Estimates for ideal, clean interfaces

compound, theory, remark, ideal work of separation [J m⁻²]
I4/mmm Pt2Si(101) on P4/nmm BaHfN2(001), ML-estimated r2SCAN+rVV10, this method failed a lab check: work of separation, 1.25
Fm-3m Ac(111) on P42/nmc HfO2(100), ML-estimated r2SCAN+rVV10, this method failed a lab check: work of separation, 1.58